Learned estimates of DFT results for real and hypothetical materials

Calculations on Zn on N's site in Li3BN2 (space group P21/c) with ML-r²SCAN with HSE06 band edges (remark: further charges may be stable) yield a donor level (+1/0) above E_v of 2.59 eV.
Calculations on a-Ti₀.₄₄Y₀.₂₈Si₀.₂₈O₀.₉₅N₀.₆₁ with an ML model of a learned potential yield a dens. of 4.30 g cm⁻³.
With an ML model of a dielectric-dependent hybrid+SOC, we obtain for the PbHfO₃/SrₓPb₁₋ₓHfO₃ (x = 0.5) heterojunction, strained to BaSnO₃ (001) (remark: this method failed a lab check) a VBM of PbHfO₃ relative to Sr₀.₅Pb₀.₅HfO₃ of 0.05 eV.
Calculations on the amorphous HfO₂–Hf₃Cu interface with ML-r²SCAN (remark: a learned potential made the glass) yield an unrelaxed W_sep of 3.70 J m-2.
With ML-r²SCAN, we obtain for monoclinic Co₂₂Fe₄Al₄U₃Ho₃ (space group Pm) a plasma frequency of 2.00 eV.
With ML-r²SCAN+rVV10 with HSE06 band edges, we obtain for rhombohedral CaPtF₆(011̄2) grown on monoclinic AlNbO₄(201̄) a VBM of CaPtF₆ relative to AlNbO₄ of -1.85 eV.
Calculations on the (111) orthorhombic ZrMgKF₇ surface (space group Cmcm) (from the bulk band edges) with ML-r²SCAN yield an ionisation energy of 9.33 eV.
Calculations on the AgZn/4H-SiC(0001̄) contact with ML-r²SCAN with HSE06 band edges (remark: this method failed a lab check) yield a Schottky barrier height for electrons of 2.81 eV.